Machine-learning estimates, not calculations

{"formula": "corundum (Al2O3)", "case": "Mg-for-Al substitution adjacent to a Be-for-Al substitution", "xc": "estimated HSE06", "remark": "shallow levels aren't counted", "charge-state transition level (+/0) referenced to the VBM [eV]": 0.69}
{"formula": "monoclinic HfO2", "case": "Ni interstitial adjacent to a S-for-O substitution", "xc": "surrogate HSE06", "remark": "shallow levels aren't counted", "charge-state transition level (-/2-) referenced to the VBM [eV]": 5.35}